Estimates for ideal, clean interfaces

With ML-r²SCAN+rVV10, we obtain for P-3m1 TiTe2(0001) on P-3m1 Co2AlSi2(01-11) a work of separation W_sep of 0.68 J/m2.

With ML-r²SCAN+rVV10, we obtain for scheelite-structured SrMoO4 (001) covered by Ca (111) (remark: this method failed a lab check: a work of adhesion's change between two substrates) a work of separation W_sep of 1.27 J/m2.

With ML-r²SCAN+rVV10, we obtain for R-3m RbLaS2 (10-14) on a P212121 ZnO2H2 (010) substrate a work of separation W_sep of 1.03 J/m2.

With ML-r²SCAN+rVV10, we obtain for Fm-3m YH2 (111) on a C2/m ZnV2O6 (201) substrate (remark: this method failed a lab check: work of separation) a work of separation W_sep of 2.8 J/m2.

With ML-r²SCAN+rVV10, we obtain for Pm-3n Mo3Ga(110) on Fm-3m Cu(110) a work of separation W_sep of 4.1 J/m2.

With ML-r²SCAN+rVV10, we obtain for Pm-3m ScRh3 (111) on an I4/mmm In (110) substrate a work of separation W_sep of 2.9 J/m2.

Calculations on Immm LiC (011) on a R-3m BaGeF6 (10-10) substrate with ML-r²SCAN+rVV10 yield a work of separation W_sep of 0.36 J/m2.

Calculations on P4/mbm Hf3Ge2 (100) on an I41/a CaZnF4 (001) substrate with ML-r²SCAN+rVV10 (remark: this method failed a lab check: work of separation) yield a work of separation W_sep of 1.91 J/m2.